Estimated by a model fitted to DFT

Task: estimate the ML-estimated r²SCAN+rVV10 result for C2/m As2Te3(001) on R3m Sb2TeSe2(0001).
Answer: separation work 0.28 J m-2

Task: estimate the ML-estimated r²SCAN+rVV10 result for a TaAs(001)/Bi2GeO5(100) stack (remark: this method failed a lab check: work of separation).
Answer: separation work 3.51 J m-2